Rough figures, taken from calculations and perturbed at random

4H-silicon carbide, F interstitial paired with Si-site vanadium
functional: approximate HSE
binding energy (positive if they attract) (vanadium_Si(0) + F_i(-1) → vanadium_Si–F_i(-1)): 0.4 eV

hexagonal La2O3 (P-3m1), Zr-on-La substitution and the La monovacancy side by side
functional: approximate HSE06
remark: a level of Zr_La(0) may be missing
association energy for Zr_La(0) + v_La(-3) → Zr_La–v_La(-3): 0.51 eV

wurtzite AlN, complex of a single S atom replacing N and Ge occupying one Al site at nearest-neighbour separation
functional: approximate HSE06
binding energy for E_F pinned at the valence band's top: -1.04 eV

monoclinic HfO2 (P21/c), Y on Hf's site next to interstitial H
functional: approximate HSE06
Fermi-level-dependent binding energy at mid-gap: 0.43 eV

silicon, In at a Si site next to an In atom occupying a Si site
functional: approximate HSE06
energy gain upon In_Si(-1) + In_Si(0) → In_Si–In_Si(-1): 0.54 eV

zinc-blende GaAs, complex of substitutional boron on the gallium sublattice and oxygen on the arsenic site
functional: approximate HSE06
energy lowering upon pairing, B_Ga(0) + O_As(+1) → B_Ga–O_As(+1): 0.45 eV

monoclinic ZrO2 (P21/c), nearest-neighbour configuration of an empty O lattice site and Ge substituting for Zr
functional: approximate HSE06
defect-pair binding energy for Ge_Zr(-2) + v_O(+2) → Ge_Zr–v_O(0): 2.02 eV

monoclinic Ga2O3, lithium substituting for gallium beside beryllium on the gallium site
functional: approximate HSE06
remark: the host may rearrange around Be_Ga–Li_Ga(+2)
binding energy evaluated at the host's own trapped hole's level: 0.64 eV

Hf0.5Zr0.5O2 in hafnia's polar orthorhombic form, with Hf and Zr in alternate (001) planes, Mg on Hf's site next to Y on Zr's site
functional: approximate HSE06
remark: the host may rearrange around Mg_Hf–Y_Zr(+1); the host may rearrange around Mg_Hf(+1); a lower state of Mg_Hf(+1) may be missing; the host may rearrange around Y_Zr(+1)
binding energy evaluated at the host's own trapped hole's level: 0.84 eV

α-quartz SiO2, substitutional S on the O sublattice next to an O_i interstitial
functional: approximate HSE06
energy lowering upon pairing, S_O(+1) + O_i(0) → S_O–O_i(+1): 3.72 eV

zinc-blende CdTe, first-neighbour pair formed by substitutional P on the Te site and a single Na atom replacing Cd
functional: approximate HSE06
binding energy (positive if they attract) (Na_Cd(-1) + P_Te(-1) → Na_Cd–P_Te(-2)): -0.67 eV

cubic diamond (C), O_C-P_C pair
functional: approximate HSE06
fixed-charge binding energy for O_C(-1) + P_C(0) → O_C–P_C(-1): 5.38 eV

wurtzite GaN, vacancy left by a missing Ga atom directly beside interstitial F
functional: approximate HSE06
remark: v_Ga–F_i can rearrange into a lower defect; F_i can rearrange into a lower defect
complex binding energy for total charge -2: 1.55 eV

bixbyite In2O3 (Ia-3), Zr_In substitution beside Zr at an In site
functional: approximate HSE06
energy lowering upon pairing, Zr_In(+1) + Zr_In(+1) → Zr_In–Zr_In(+2): -0.42 eV

zinc-blende ZnTe, Al at a Zn site paired with a H interstitial
functional: approximate HSE06
equilibrium binding energy at the valence band's top: -0.24 eV

α-Al2O3, single Ca atom replacing Al and Ca on the Al sublattice on neighbouring sites
functional: approximate HSE06
binding energy of the neutral pair: 0.9 eV

bixbyite Y2O3, Si on Y's site next to interstitial H
functional: approximate HSE06
binding energy (positive if they attract) (between neutral defects): 3.51 eV

InGaZnO4 (P2/m), Sn-on-In substitution in the first coordination shell of Hf occupying one In site, an ordered alloy
functional: approximate HSE06
equilibrium binding energy at mid-gap: -0.42 eV

bulk 2H-MoS2, Se substituting for S with Ti on the Mo sublattice as its nearest neighbour
functional: approximate HSE06
stabilization energy of the pair in Se_S(0) + Ti_Mo(-2) → Se_S–Ti_Mo(-2): 0.42 eV

C-type Sc2O3, nearest-neighbour configuration of F substituting for O and the N_O substitutional defect
functional: approximate HSE06
energy released by the reaction F_O(+1) + N_O(0) → F_O–N_O(+1): -0.08 eV